tetragonal Sn(100) contact to cubic LaP(100) / ML-r²SCAN+rVV10 with HSE06 band edges (remark: this method failed a lab check) / n-type Schottky barrier: -0.42 eV
WCu$_{2}$Ru [Cmcm], neutral $\mathrm{V_{Cu}}$, copper-rich environment / ML-r²SCAN / E$_{form}$: 1.32 eV
CsMo$_{2}$O$_{2}$(PO$_{4}$)(P$_{2}$O$_{7}$) [P2/c] / ML-r²SCAN+U and HSE06 / optical dielectric constant: 2.89
Rb$_{2}$PS$_{5}$ [P-1] / ML-r²SCAN+rVV10 / electron band mass: 1.83 m0